ML estimates (not calculations)

Calculations on Mg2WMoO6 (P21/c) with ML-r2SCAN+U yield a shear modulus of 87 GPa.

Calculations on Cs3Ba5Dy4Ho3Se17 (Pm) with ML-r2SCAN+rVV10 yield a shear modulus of 24 GPa.

Calculations on RbAu3Ag4 (P4/mmm) with ML-r2SCAN meta-GGA yield a shear modulus of 19 GPa.

Calculations on YZrNi2P2 (P63/mmc) with ML-r2SCAN meta-GGA yield a shear modulus of 87 GPa.

Calculations on BaTa3Bi3O12 (Cmmm) with ML-r2SCAN meta-GGA yield a shear modulus of 66 GPa.

With ML-r2SCAN meta-GGA, we obtain for W2Rh3B5 (Imm2) a shear modulus of 168 GPa.

Calculations on KCu4(AsO4)3 (P-1) with ML-r2SCAN meta-GGA yield a shear modulus of 37 GPa.

Calculations on La2GaAl (R3m) with ML-r2SCAN+rVV10 yield a shear modulus of 28 GPa.

Calculations on Y3HfO (Cmcm) with ML-r2SCAN meta-GGA yield a shear modulus of 43 GPa.

With ML-r2SCAN meta-GGA, we obtain for LiHf2BN4 (I-4) a shear modulus of 63 GPa.

Calculations on Mg4Fe2Cd (R-3m) with ML-r2SCAN meta-GGA yield a shear modulus of 29 GPa.

Calculations on Cs2AuLa (Amm2) with ML-r2SCAN meta-GGA yield a shear modulus of 4.4 GPa.

With ML-r2SCAN+rVV10, we obtain for Li3AlS3 (P21/c) a shear modulus of 17 GPa.

With ML-r2SCAN meta-GGA, we obtain for Cs6Sr3ReBr16 (Pnc2) a shear modulus of 6 GPa.

Calculations on Y12Co6Ni (Im-3) with ML-r2SCAN meta-GGA yield a shear modulus of 24 GPa.

Calculations on CsNdO2 (P63/mmc) with ML-r2SCAN meta-GGA yield a shear modulus of 38 GPa.

Calculations on Nb4AsSe9S (R3m) with ML-r2SCAN+rVV10 yield a shear modulus of 24 GPa.

With ML-r2SCAN meta-GGA, we obtain for AuRu3 (P-6m2) a shear modulus of 107 GPa.

With ML-r2SCAN meta-GGA, we obtain for BaCu2Si8C26 (C2/m) a shear modulus of 70 GPa.

With ML-r2SCAN meta-GGA, we obtain for Sc3S2Se (C2/m) a shear modulus of 54 GPa.

With ML-r2SCAN meta-GGA, we obtain for Ga4Pt2AgAu (R-3m) a shear modulus of 22 GPa.

Calculations on K3Na3Co8O24 (P-31m) with ML-r2SCAN meta-GGA yield a shear modulus of 32 GPa.

With ML-r2SCAN meta-GGA, we obtain for PdCuP (F-43m) a shear modulus of 21 GPa.

Calculations on HfPd14Zn (P4/mmm) with ML-r2SCAN meta-GGA yield a shear modulus of 52 GPa.

Calculations on TiN5 (Cm) with ML-r2SCAN+rVV10 yield a shear modulus of 18 GPa.

With ML-r2SCAN+rVV10, we obtain for CsPb7Se14 (R-3) a shear modulus of 9 GPa.

With ML-r2SCAN+U, we obtain for Mg6Ni3Al2O12 (C2/m) a shear modulus of 129 GPa.

With ML-r2SCAN+U, we obtain for Lu3CrO6 (Ia-3) a shear modulus of 77 GPa.

With ML-r2SCAN+rVV10, we obtain for Ga3AsP2 (Cc) a shear modulus of 55 GPa.

With ML-r2SCAN meta-GGA, we obtain for Mo2RuAl (Immm) a shear modulus of 123 GPa.

Calculations on TiTaNiAu (P4mm) with ML-r2SCAN meta-GGA yield a shear modulus of 74 GPa.

With ML-r2SCAN meta-GGA, we obtain for KZn2Si3O8(OH) (P-1) a shear modulus of 23 GPa.